Task: estimate the ML-r²SCAN result for hexagonal TiRuFe (space group P-62c).
Answer: absorptive part of the interband relative permittivity at 1.5 eV 37.9

Task: estimate the ML-r²SCAN result for orthorhombic Zr$_2$CuGe$_4$ (space group Cmcm).
Answer: absorptive part of the interband relative permittivity at 1.5 eV 30.6

Task: estimate the ML-r²SCAN result for orthorhombic La$_4$Ag$_3$Au (space group Pmm2).
Answer: absorptive part of the interband relative permittivity at 1.5 eV 19.9

Task: estimate the ML-r²SCAN result for tetragonal Zn$_2$AlAgN (space group P4/mmm).
Answer: absorptive part of the interband relative permittivity at 1.5 eV 14.1

Q: What does ML-r²SCAN give for rhombohedral Sn$_4$Ni$_2$Ag (space group R-3m)?
A: The absorptive part of the interband relative permittivity at 1.5 eV is 25.2.

Task: estimate the ML-r²SCAN result for hexagonal LuZn$_2$ (space group P6$_3$/mmc).
Answer: absorptive part of the interband relative permittivity at 1.5 eV 27.7

Task: estimate the ML-r²SCAN result for monoclinic SrLaGa$_2$ (space group P2$_1$/m).
Answer: absorptive part of the interband relative permittivity at 1.5 eV 19.1

Q: What does ML-r2SCAN+rVV10 give for monoclinic Fe$_3$TaAs$_3$O (space group P2)?
A: The absorptive part of the interband relative permittivity at 1.5 eV is 17.4.

Q: What does ML-r²SCAN give for orthorhombic SnZrAuGa (space group Pmmm)?
A: The absorptive part of the interband relative permittivity at 1.5 eV is 23.4.

Task: estimate the ML-r²SCAN result for tetragonal Ca$_2$Ir$_3$PtSi$_4$ (space group P-4m2).
Answer: absorptive part of the interband relative permittivity at 1.5 eV 26.2

Q: What does ML-r²SCAN give for W5InAl2 (space group I4/mmm)?
A: The absorptive part of the interband relative permittivity at 1.5 eV is 23.4.

Task: estimate the ML-r²SCAN result for orthorhombic LaMn$_2$Sn (space group Pmmn).
Answer: absorptive part of the interband relative permittivity at 1.5 eV 20.8